K2Cd3(SO4)3(OH)2·2H2O (space group Cmc21, #36) was studied in ML-r2SCAN, where its mh* equals 9 m₀.
Ba2Sm2ZnNiMnFeO10 (space group P-4m2) was studied in ML-r2SCAN, where its mh* equals 1.0 m₀.
La11Y5O24 (space group C2, #5) was studied in ML-r2SCAN, where its mh* equals 6 m₀.
Tl2YF5 (space group P4/mmm, #123) was studied in ML-r²SCAN+U, where its mh* equals 1.5 m₀.